Approximate values from a learned model for real and hypothetical materials

We ran ML-r2SCAN+rVV10 on the HfNI bilayer (remark: this method failed a lab check) and found that its reversible work of separation per unit interface area is 0.28 J/m2.
When SiGeH6Br2 (space group P1) is calculated with ML-r2SCAN+rVV10, the hole effective mass mh* is 2.0 m_e.
We ran ML-r2SCAN+rVV10 on orthorhombic RbCu2BrCl2 (space group Fmm2) and found that its hole effective mass mh* is 4 m_e.
When MgF2(100) [P42/mnm] deposited on GdTaO4(010) [P2/c] is calculated with ML-r2SCAN+rVV10 (remark: this method failed a lab check), the work of separation (WoS) is 0.9 J/m2.
We ran ML-r2SCAN meta-GGA on monoclinic ScAs3S9 (space group Cc) and found that its modulus of rigidity (G) is 8 GPa.
When SiC2N4(110) [Pn-3m] covered by Ca2Ta2O7(110) [Fd-3m] is calculated with ML-r2SCAN+rVV10 with HSE06 band edges, the valence-band edge of Ca2Ta2O7 above that of SiC2N4 is 0.9 eV.
When monoclinic LiYI4 (space group P2/m) is calculated with ML-r2SCAN+rVV10, the hole effective mass mh* is 1.0 m_e.
We ran ML-r2SCAN meta-GGA on the (0001) trigonal Mn3O surface (space group P-31m) and found that its specific surface energy is 1.2 J/m2.